Learned estimates of DFT results for real and hypothetical materials (not first-principles results).

At the ML-hybrid DFT (HSE06) level, the (10-1) surface of LaIn5N6 (C2/m) (from the bulk band edges) shows an ionisation energy of 4.5 eV.
At the ML-DFT (r2SCAN) level, a (001) slab of tetragonal Sr2Pd3O4Br2 (I4/mmm) (from the bulk band edges) shows an ionisation energy of 5.8 eV.
At the ML-hybrid DFT (HSE06) level, the (010) surface of NaCdAlTe3 (Cm) (from the bulk band edges) shows an ionisation energy of 5.4 eV.
At the ML-r²SCAN+rVV10 level, a (100) slab of tetragonal Na2SnBr6 (P4/mnc) (from the bulk band edges) shows an ionisation energy of 7.3 eV.
At the ML-DFT (r2SCAN) level, a (001) slab of monoclinic KWO2(AsO4) (P21/c) (from the bulk band edges) shows an ionisation energy of 7.7 eV.
At the ML-r²SCAN+rVV10 level, the (101) surface of HgCd4Ga2Se8 (P2) (from the bulk band edges) shows an ionisation energy of 6.0 eV.
At the ML-hybrid DFT (HSE06) level, a (010) slab of monoclinic NiTiGeO5 (Cc) (from the bulk band edges) shows an ionisation energy of 8.1 eV.
According to ML-DFT (r2SCAN), the (110) surface of Mg2SbN3 (Cmc21) (from the bulk band edges) has an ionisation energy of 5.6 eV.
At the ML-DFT (r2SCAN) level, a (103) slab of orthorhombic B2SiO5 (Pnma) (from the bulk band edges) shows an ionisation energy of 8.8 eV.
According to ML-DFT (r2SCAN), the (211) surface of CuO (Fm-3m) (from the bulk band edges) has an ionisation energy of 5.5 eV.
According to ML-hybrid DFT (HSE06), a (11-1) slab of monoclinic NiS6F2 (C2/m) (from the bulk band edges) has an ionisation energy of 6.4 eV.
At the ML-hybrid DFT (HSE06) level, a (105) slab of tetragonal Ra4Sn3O10 (I4/mmm) (from the bulk band edges) shows an ionisation energy of 5.5 eV.
At the ML-r²SCAN+rVV10 level, the (101) surface of Na3VS4 (P-421c) (from the bulk band edges) shows an ionisation energy of 5.0 eV.
At the ML-hybrid DFT (HSE06) level, a (11-1) slab of monoclinic Fe2AlVO6 (C2/c) (from the bulk band edges) shows an ionisation energy of 6.1 eV.
At the ML-DFT (r2SCAN) level, a (11-20) slab of rhombohedral Ga3VO7 (R3m) (from the bulk band edges) shows an ionisation energy of 8.4 eV.
According to ML-DFT (r2SCAN), a (10-10) slab of hexagonal CaTe (P63/mmc) (from the bulk band edges) has an ionisation energy of 5.1 eV.
At the ML-hybrid DFT (HSE06) level, a (021) slab of orthorhombic RbFe2Se2 (Cmcm) (from the bulk band edges) shows an ionisation energy of 4.1 eV.
At the ML-DFT (r2SCAN) level, a (211) slab of triclinic AgFeCr2O8·2H2O (P-1) (from the bulk band edges) shows an ionisation energy of 6.6 eV.
At the ML-hybrid DFT (HSE06) level, a (20-1) slab of monoclinic Sr2Cd(BO3)2 (C2/m) (from the bulk band edges) shows an ionisation energy of 7.0 eV.
According to ML-r²SCAN+U, a (2-1-12) slab of trigonal BaFeRhO6 (P312) (from the bulk band edges) has an ionisation energy of 5.8 eV.
At the ML-hybrid DFT (HSE06) level, the (110) surface of GeP2S6 (P42/m) (from the bulk band edges) shows an ionisation energy of 6.7 eV.
According to ML-hybrid DFT (HSE06), the (0001) surface of NaPaP2 (R-3m) (from the bulk band edges) has an ionisation energy of 3.1 eV.
At the ML-DFT (r2SCAN) level, a (100) slab of monoclinic PdV2O7 (P21/c) (from the bulk band edges) shows an ionisation energy of 8.3 eV.
According to ML-DFT (r2SCAN), a (112) slab of triclinic ZrSi4O10 (P-1) (from the bulk band edges) has an ionisation energy of 8.3 eV.
At the ML-r²SCAN+rVV10 level, a (010) slab of orthorhombic Mg2InAsTe2 (Cmc21) (from the bulk band edges) shows an ionisation energy of 5.7 eV.
According to ML-hybrid DFT (HSE06), the (01-12) surface of CdGeO3 (R-3) (from the bulk band edges) has an ionisation energy of 7.7 eV.
According to ML-r²SCAN+rVV10, a (10-14) slab of rhombohedral PbSnTe2 (R-3m) (from the bulk band edges) has an ionisation energy of 4.3 eV.
At the ML-DFT (r2SCAN) level, a (10-1) slab of monoclinic Cr(ClO4)F (C2/c) (from the bulk band edges) shows an ionisation energy of 7.8 eV.
According to ML-hybrid DFT (HSE06), the (112) surface of HgZnS2 (P-4m2) (from the bulk band edges) has an ionisation energy of 6.3 eV.
At the ML-hybrid DFT (HSE06) level, the (10-11) surface of Sr3Se2Te (P-3m1) (from the bulk band edges) shows an ionisation energy of 4.8 eV.
At the ML-hybrid DFT (HSE06) level, the (010) surface of BaGeB2S6 (P1) (from the bulk band edges) shows an ionisation energy of 6.5 eV.
At the ML-hybrid DFT (HSE06) level, a (100) slab of monoclinic CsBiP2S6 (P21) (from the bulk band edges) shows an ionisation energy of 6.3 eV.